Values estimated by a neural network

Within ML-r2SCAN+rVV10, the (012) facet of Gd3WO7 [No. 2] is found to have a surface energy σ of 1.1 J m-2.